Estimates for ideal, clean interfaces

LiPd(10$\bar{1}$0)/Fe$_{3}$Al(100) by surrogate r2SCAN+rVV10 => ideal work of separation (W$_{sep}$) 3.44 J m-2
Au(110)/Co$_{2}$FeAl(110) by surrogate r2SCAN+rVV10 => ideal work of separation (W$_{sep}$) 3.18 J m-2
Ni(110)/TaC(100) by surrogate r2SCAN+rVV10 => ideal work of separation (W$_{sep}$) 2.99 J m-2
In(001)/RbCaF$_{3}$(100) by surrogate r2SCAN+rVV10 (remark: this method failed a lab check: work of separation) => ideal work of separation (W$_{sep}$) 0.3 J m-2